Surrogate-model predictions

orthorhombic Fe₃C(110) on hexagonal Ru(0001) by surrogate r2SCAN+rVV10 -> W_sep 4.96 J/m^2
AlB2-type YSi₂(101̄1) on cubic GeTe(111) by surrogate r2SCAN+rVV10 (remark: this method failed a lab check: work of separation) -> W_sep 0.76 J/m^2
hexagonal SrAg₅(0001) on hexagonal Re(101̄1) by surrogate r2SCAN+rVV10 -> W_sep 3.06 J/m^2
I4/m Ta4N5(001) on Pm-3n V3Si(100) by surrogate r2SCAN+rVV10 -> W_sep 3.77 J/m^2
cubic LaPt₂(111) on cubic ScAl₃(111) by surrogate r2SCAN+rVV10 -> W_sep 2.97 J/m^2
Fm-3m Ir(110) on Fm-3m LaMg3(110) by surrogate r2SCAN+rVV10 -> W_sep 4.36 J/m^2
tetragonal Bi₂OS₂(001) on cubic AgCl(110) by surrogate r2SCAN+rVV10 -> W_sep 0.67 J/m^2
Pm-3m YPt3(111) on Pm-3m Ti3AlN(110) by surrogate r2SCAN+rVV10 -> W_sep 4.31 J/m^2
hexagonal Ru(101̄1) on cubic HfB₁₂(111) by surrogate r2SCAN+rVV10 -> W_sep 5.96 J/m^2
fcc Au(111) on 4H-CdBr₂(0001) by surrogate r2SCAN+rVV10 (remark: this method failed a lab check: work of separation) -> W_sep 0.37 J/m^2
monoclinic Zn₂V₂O₇(110) on tetragonal K₂HgO₂(110) by surrogate r2SCAN+rVV10 -> W_sep 0.7 J/m^2
orthorhombic YGe₃(010) on orthorhombic CoB(210) by surrogate r2SCAN+rVV10 -> W_sep 3.35 J/m^2